Approximate values from a learned model for possibly hypothetical materials.

compound; space group; system; theory; result
VCo2Ni; R-3m; -; ML-r2SCAN, quasi-harmonic to first order; r2SCAN-calculated average linear thermal expansivity at T = 300 K 10.6 10⁻⁶/K
NaLa2YO6; P21/c; -; ML-r2SCAN and HSE06; static dielectric constant ε_0 21.1
Bi3O2Se2; C2/m; (10-1) facet; ML-r2SCAN+rVV10; workfunction 3.65 eV
Tl4InCl5; I4; (101) facet; ML-r2SCAN+rVV10; surface energy per unit area 0.24 J m-2